Output of a DFT surrogate for materials that may not exist (not first-principles results)

## orthorhombic Pd5Au4Sn (space group Pmm2)
ML-r²SCAN results
estimated band-gap energy: 0.00 eV

## a-La0.58Hf0.21Al0.21O1.605
ML-r²SCAN+rVV10 results
remark: a learned potential made the glass
E-modulus: 96 GPa

## orthorhombic (H3O)LiSeO4 (space group Pna2_1), vacant hydrogen site, at the chemical potential limit most favorable to the defect
ML-r²SCAN with HSE06 band edges results
remark: further charges may be stable
formation energy with the Fermi level at midgap: 0.46 eV

## a-Ge0.1As0.55Sb0.06Te0.29
an ML model of a learned potential results
mass density (ρ): 5.14 g/cm³

## orthorhombic K2Cd2(SO4)3 (space group P2_12_12_1)
ML-r²SCAN results
shear modulus: 20.7 GPa

## triclinic Sr2CsTe4(100) surface (space group P-1), from the bulk band edges
ML-HSE06 results
ionization potential: 4.19 eV

## hexagonal TlSe (space group P6_3/mmc)
ML-r²SCAN and r²SCAN+rVV10 results
high-frequency dielectric constant: 10.3

## GeO2(110) (P4_2/mnm) covered by BiI3(0001) (R-3), coincidence cell 2
ML-r²SCAN+rVV10 results
remark: this method failed a lab check
work of interfacial separation: 0.26 J/m²

## P13H44C4S12O2 (space group P1)
ML-HSE06 results
estimated band-gap energy: 2.71 eV

## KTaO3/KNb0.5Sb0.5O3 heterojunction, pseudomorphic on SrTiO3(001)
an ML model of a dielectric-dependent hybrid with spin–orbit coupling results
remark: this method failed a lab check
barrier height for electrons going from KTaO3 to KNb0.5Sb0.5O3: 0.80 eV

## ErH2/N-terminated diamond(100) interface
ML-r²SCAN with HSE06 band edges results
remark: this method failed a lab check; 4f levels left out
n-type Schottky barrier: 3.46 eV

## hexagonal TaMoSi (space group P6_3/mcm), neutral vacant tantalum site, under tantalum-rich conditions
ML-r²SCAN results
E_f: 2.22 eV

## Pm-3m HfRu(110) on P41212 SiO2(001)
ML-r²SCAN+rVV10 with HSE06 band edges results
remark: this method failed a lab check
n-type Schottky barrier: 2.93 eV

## tetragonal Sc4AgHg (space group I422), neutral vacant mercury site, under mercury-rich conditions
ML-r²SCAN+rVV10 results
E_f: 2.27 eV

## Ti3N (space group P6322), (11-20) surface
ML-r²SCAN results
work function Φ: 3.42 eV

## Si0.09375Ge0.90625/Si0.21875Ge0.78125 heterojunction, pseudomorphic on AlAs(001)
ML-HSE06 with spin–orbit coupling results
remark: this method failed a lab check
barrier height for holes going from Si0.09375Ge0.90625 to Si0.21875Ge0.78125: 0.09 eV

## β-In0.5Ga1.5O3/β-In0.25Ga1.75O3 heterojunction, pseudomorphic on β-Al0.75In0.5Ga0.75O3(010)
an ML model of a dielectric-dependent hybrid with spin–orbit coupling results
remark: this method failed a lab check
barrier height for electrons going from β-In0.5Ga1.5O3 to β-In0.25Ga1.75O3: 0.21 eV

## Ba2SbTaO6 (space group P63/mmc)
ML-r²SCAN results
estimated band-gap energy: 2.43 eV

## amorphous Bi53Fe47 oxynitride with 44% N
ML-r²SCAN+rVV10 results
remark: a learned potential made the glass
per-atom formation energy: -0.86 eV/atom

## Ag2CuPSe4 (space group I-42m), temperature: 300
ML-r²SCAN+rVV10 results
mean κ_lat at 300 K with no phonon–isotope scattering (r2SCAN phonon BTE): 0.39 W/(m·K)

## SiO2/HfO2 (amorphous, oxide dipole layer with V/Ge = 75/25)
ML-r²SCAN results
remark: a learned potential made the glass; this method failed a lab check; the HfO2 is largely crystalline
ΔVth: -0.189 V

## In0.6875Al0.3125As0.8125P0.1875/GaAs0.5Sb0.5 heterojunction, pseudomorphic on In0.375Al0.625As(001)
ML-HSE06 with spin–orbit coupling results
remark: this method failed a lab check
barrier height for electrons going from In0.6875Al0.3125As0.8125P0.1875 to GaAs0.5Sb0.5: 0.19 eV

## WSi2(110)/monolayer MoSSe (Se side down) contact
ML-r²SCAN+rVV10 with HSE06 band edges results
remark: this method failed a lab check
n-type Schottky barrier: 0.70 eV

## monoclinic K2Rb2CeO4 (space group C2/m)
ML-HSE06 results
estimated band-gap energy: 3.50 eV